Estimates, from a fitted model

Columns: ML-estimated formation enthalpy [eV/atom]; ML-estimated room-temperature thermal conductivity [W/(m K)]; ML-estimated Debye characteristic temperature [K]; ML-estimated volume per atom [Å³/atom]; ML-estimated modulus of compression [GPa]
Sr3Bi(AsO4)3: -2.21 1.37 344 14.70 79
SrTe<sub>2</sub>: -1.29 1.42 197 34.6 36.4
Al<sub>2</sub>As<sub>2</sub>GaSb<sub>3</sub>Sm<sub>2</sub>: -0.77 1.60 263 24.9 71
IrNi: 0.02 79 389 12.57 275
NOV: -1.54 9.5 542 11.26 119
H<sub>2</sub>CO<sub>3</sub> [No. 11]: -1.22 2.63 323 9.85 12.4
Cs<sub>2</sub>Ni<sub>3</sub>Rb<sub>2</sub>Se<sub>5</sub>: -0.87 0.90 145 30.4 19.3
O<sub>2</sub>P: -2.17 5.0 350 13.53 25.5